These calculated values have been blurred a little, so none is exact

Compound  Symmetry  Case  Theory  Remark  Result
monoclinic Ga₂O₃  -  Sn–O complex (Sn_Ga–Oᵢ)  approximate HSE06  Sn_Ga–O_i(+1) is lower with its parts further apart  (2+/+) double donor level above the valence band 0.81 eV
HfO₂ (hafnium oxide)  #29  C–Mg complex (C_O–Mg_Hf)  approximate HSE06  C_O–Mg_Hf(-2) has rearranged away from the named sites; the host may rearrange around C_O–Mg_Hf(-2)  (2-/4-) transition level above the valence band 3.97 eV